Estimates for ideal, clean interfaces

surrogate r2SCAN+rVV10 run on cubic YZn(110) covered by hexagonal Tm(10-10) finished: work of separation = 2.18 J m-2
surrogate r2SCAN+rVV10 run on Pm-3m BaSnO3(100) on Pnma LaAsTe(001) finished: work of separation = 1.82 J m-2
surrogate r2SCAN+rVV10 run on fcc Cu(110) covered by B2 HoHg(110) finished: work of separation = 2.94 J m-2
surrogate r2SCAN+rVV10 run on monoclinic MoTe2(001) covered by A15 Nb3Au(111) finished: work of separation = 1.98 J m-2
surrogate r2SCAN+rVV10 run on W5Si3-type V5Si3(110) covered by cubic Co2MnSi(110) finished: work of separation = 4.5 J m-2
surrogate r2SCAN+rVV10 run on P63/mmc Co(10-11) on Fmmm Cs2P3(001) (remark: this method failed a lab check: work of separation) finished: work of separation = 0.38 J m-2
surrogate r2SCAN+rVV10 run on orthorhombic Ni2Si(001) covered by cubic PdCu3(100) finished: work of separation = 3.6 J m-2
surrogate r2SCAN+rVV10 run on I4/mmm Pt2Si(100) on I4/mmm ZrAl3(101) finished: work of separation = 3.45 J m-2
surrogate r2SCAN+rVV10 run on tetragonal PtS(101) covered by bct In(110) (remark: this method failed a lab check: work of separation) finished: work of separation = 1.64 J m-2
surrogate r2SCAN+rVV10 run on Pm-3m ZrIr3(111) on Pmmn RuB2(100) finished: work of separation = 4.67 J m-2
surrogate r2SCAN+rVV10 run on tetragonal Nb4N5(100) covered by cubic YPo(100) finished: work of separation = 2.28 J m-2
surrogate r2SCAN+rVV10 run on β-TeO3(11-20) covered by tetragonal TiAl3(101) (remark: this method failed a lab check: work of separation) finished: work of separation = 6.09 J m-2